Throughout this document, values are a machine-learned model's estimates of what the named functional would produce, not calculations or measurements. Some random noise has been added.

The ML-estimated r2SCAN functional places the interfacial work of separation (both surfaces relaxed, impurity retained by the one that binds it more strongly) for La(111) deposited over S at 0.57 monolayer coverage on B-ended ZrB2(0001) (aluminium diboride structure) (remark: not checked against measurements) at about 3.30 J/m².
Evaluating the work of separation (relaxed separated slabs minus the joined interface, per unit area, with the impurity on its preferred side) for N-ended tungsten carbide-type TaN(0001) covered first with an amount of P equivalent to 0.86 ML and then with In(101) (remark: this method has passed no lab check, and failed one on pairs that react) with ML-estimated r2SCAN+rVV10 gives 1.14 J/m2.
Within ML-estimated r2SCAN+rVV10, the work of separation (relaxed separated slabs minus the joined interface, per unit area, with the impurity on its preferred side) for a layer of Tl(0001) on a substrate of Ti-ended Ti2AlN(0001) (211 MAX structure) with Mn at a coverage of 1.22 ML sandwiched between them (remark: this method has passed no lab check, and failed one on pairs that react) comes to 2.4 J/m².
The interfacial work of separation that ML-estimated r2SCAN assigns to the Ag(001)/W-ended WC(0001) (tungsten carbide structure) junction incorporating O impurities at 8.0e14 cm⁻² (remark: not checked against measurements) is 0.74 J/m2.
The separation energy per unit area (after relaxation, impurity kept on the side that minimizes the energy) for an overlayer of Ta(110) on orthorhombic perovskite-type YAlO3(100) with B at a dose of 3.9e14 cm^-2 at the buried interface (remark: not checked against measurements), according to ML-estimated r2SCAN, is 1.8 J/m2.
Density functional theory with ML-estimated r2SCAN+rVV10 puts the interfacial work of separation (both surfaces relaxed, impurity retained by the one that binds it more strongly) for the Al3Sc(111)/WSi-ended W5Si3-type W5Si3(110) stack with P at 0.20 monolayer coverage between the layers (remark: this method has passed no lab check, and failed one on pairs that react) at 2.62 J/m².
The ML-estimated r2SCAN+rVV10 functional places the relaxed work of separation (cost per unit area of detaching the film, with the impurity on the more favourable face) for an interface holding 2.2e14 atoms/cm² of S between Sn(100) and Mo-ended CuAl2-type Mo2B(001) (remark: this method has passed no lab check, and failed one on pairs that react) at 2.1 J/m2.
